Gd2O3 (R-3c), N(O) by ML-r²SCAN (remark: further charges may be stable) → (−/0) thermodynamic transition level above the valence band edge 2.2 eV
AgBi3O2(AsO4)2 (P1), Ag(i) by ML-r²SCAN with HSE06 band edges (remark: further charges may be stable) → (−/0) thermodynamic transition level above the valence band edge 2.5 eV
Bi2Ti2O7 (C2/m), Nb(Ti) by ML-HSE (remark: further charges may be stable) → (−/0) thermodynamic transition level above the valence band edge 3.5 eV
Ag2VO2(AsO4) (P-1), Cl(O) by ML-HSE (remark: further charges may be stable) → (−/0) thermodynamic transition level above the valence band edge 2.3 eV
Cd3SiO5 (P4/nmm), Cu(Cd) by ML-DD-RSH-CAM (remark: further charges may be stable) → (−/0) thermodynamic transition level above the valence band edge 3.5 eV
ordered BeTe0.6Se0.4 (I-4m2), Pt(Be) by ML-HSE (remark: further charges may be stable) → (−/0) thermodynamic transition level above the valence band edge 1.3 eV
KSi2P3 (C2/c), P(K) by ML-HSE (remark: further charges may be stable) → (−/0) thermodynamic transition level above the valence band edge 1.4 eV
Cu2CdSnTe3S (Cm), V(Cu) by ML-r²SCAN+rVV10 with HSE06 band edges (remark: further charges may be stable) → (−/0) thermodynamic transition level above the valence band edge 0.0 eV